Estimated by a model fitted to DFT

compound & theory & remark & result \\
\hline
cubic Fe(110)/tetragonal K$_2$PdCl$_4$(111) & estimated r²SCAN+rVV10 & this method failed a lab check: work of separation & work of separation per unit area 1.2 J/m^2 \\
P63/mmc AgCoO2(0001) on P3121 AlPO4(0001) & estimated r²SCAN+rVV10 & - & work of separation per unit area 1.3 J/m^2 \\
rhombohedral PdCoO$_2$(01-15)/orthorhombic PbO(100) & estimated r²SCAN+rVV10 & this method failed a lab check: work of separation & work of separation per unit area 1 J/m^2 \\
cubic GeTe(110)/half-Heusler LiAlSi(110) & estimated r²SCAN+rVV10 & - & work of separation per unit area 1.1 J/m^2 \\
cubic Laves phase YNi$_2$(111)/monoclinic BiSe$_2$(100) & estimated r²SCAN+rVV10 & this method failed a lab check: work of separation & work of separation per unit area 2.9 J/m^2 \\
fcc Au(110)/tetragonal CuGaS$_2$(101) & estimated r²SCAN+rVV10 & this method failed a lab check: work of separation & work of separation per unit area 1.2 J/m^2 \\
cubic V$_3$Sb(110)/cubic GaAs(110) & estimated r²SCAN+rVV10 & this method failed a lab check: work of separation & work of separation per unit area 3.6 J/m^2 \\
α-Pt$_2$Si(101)/tetragonal Hf$_3$Te$_2$(001) & estimated r²SCAN+rVV10 & - & work of separation per unit area 0.9 J/m^2 \\
cubic Pd$_3$Sn(110)/monoclinic XeF$_4$(10-2) & estimated r²SCAN+rVV10 & this method failed a lab check: work of separation & work of separation per unit area 3.7 J/m^2 \\
Pnma Cr3C2(001) on Pnma HfSi(210) & estimated r²SCAN+rVV10 & - & work of separation per unit area 3.7 J/m^2 \\
trigonal TiSe$_2$(0001)/rhombohedral NiBr$_2$(0001) & estimated r²SCAN+rVV10 & this method failed a lab check: work of separation & work of separation per unit area 0.3 J/m^2 \\
AlB2-type YSi$_2$(10-11)/γ′-Cu$_3$Al(021) & estimated r²SCAN+rVV10 & - & work of separation per unit area 2.2 J/m^2 \\
Ce(111)–S-terminated Ti$_2$SC(0001) (211 MAX structure) interface & estimated r²SCAN+rVV10 & this method has passed no lab check, and failed one on pairs that react & interface separation energy 2.9 J/m^2 \\
orthorhombic LaScO$_3$(001)/cubic SrF$_2$(110) & estimated r²SCAN+rVV10 & - & work of separation per unit area 1 J/m^2 \\
Li(110)–TiSi$_2$(001) (C49 structure) interface & estimated r²SCAN+rVV10 & this method has passed no lab check, and failed one on pairs that react & interface separation energy 1.8 J/m^2 \\
F-43m ZnS(100) on I-42d ZnGeP2(100) & estimated r²SCAN+rVV10 & - & work of separation per unit area 2.3 J/m^2 \\
Au(111)–Si-terminated V$_3$Si(111) (A15 structure) interface & estimated r²SCAN+rVV10 & this method has passed no lab check, and failed one on pairs that react & interface separation energy 2.9 J/m^2 \\
orthorhombic W$_2$C(101)/orthorhombic LaRh(010) & estimated r²SCAN+rVV10 & - & work of separation per unit area 3 J/m^2 \\
Pm-3m BaMoO3(111) on P-6m2 WC(11-20) & estimated r²SCAN+rVV10 & - & work of separation per unit area 4 J/m^2 \\
hexagonal TaSi$_2$(0001)/orthorhombic BaGeO$_3$(001) & estimated r²SCAN+rVV10 & this method failed a lab check: work of separation & work of separation per unit area 1 J/m^2 \\
W(110)–ZrO$_2$(−111) (baddeleyite structure) interface & estimated r²SCAN+rVV10 & this method failed a lab check: a work of adhesion's change between two substrates & interface separation energy 1.8 J/m^2 \\
cubic Fe(111)/orthorhombic CrB(010) & estimated r²SCAN+rVV10 & - & work of separation per unit area 4.5 J/m^2 \\
orthorhombic FeAl$_3$Si$_2$(001)/cubic TiN(100) & estimated r²SCAN+rVV10 & - & work of separation per unit area 2.1 J/m^2 \\
orthorhombic FeB(001)/Cu3Au-type PaIr$_3$(100) & estimated r²SCAN+rVV10 & - & work of separation per unit area 4.7 J/m^2 \\
Pm-3m YMg(100) on Pm-3m TiRe(100) & estimated r²SCAN+rVV10 & - & work of separation per unit area 3.6 J/m^2 \\
orthorhombic LaYO$_3$(001)/tetragonal AgInS$_2$(101) & estimated r²SCAN+rVV10 & - & work of separation per unit area 1.3 J/m^2 \\
cubic InP(110)/rhombohedral CuAlO$_2$(01-12) & estimated r²SCAN+rVV10 & - & work of separation per unit area 0.8 J/m^2 \\